Formula & Space group & Functional & Estimated band gap [eV] \\
\hline
Mo4AlPo4 & Pbam & ML-r2SCAN+rVV10 & 0.00 \\